# Estimates from a network trained on simulations for known or invented materials

formula  functional  remark  W_sep [J m-2]
bilayer CuSeBr  ML-r2SCAN+rVV10  this method failed a lab check  0.30
two-layer ScBr3 slab  ML-r2SCAN+rVV10  this method failed a lab check  0.18